Estimates, from a fitted model

# ML-estimated elastic constant C11 [GPa]; ML-estimated melting point [kelvin]; ML-estimated mean atomic volume [Å³]; ML-estimated linear thermal expansion coefficient [10⁻⁶ K⁻¹]; ML-estimated rigidity [GPa]
CsAlSe₂: 27.1 1139 34 25.8 7.0
Al₀.₈Co₆.₂₇Ni₀.₀₅W₀.₈₈: 281 1539 11.5 10.9 100
W₀.₈₇Pr₀.₁₃: 341 2817 17.5 5.8 97
N₀.₉₉₇₅B₀.₀₀₂₅: 2.83 67.7 21 35.3 1.19
Eu(HS)2: 51 911 18.7 15.5 15.1
Ge₆.₆₇Te₀.₃₃W₃: 299 1698 16.0 9.8 113
K₃CoBr₅: 25.9 753 32 32.4 6.8
Ta₅Al₃: 330 2226 16.9 7.9 93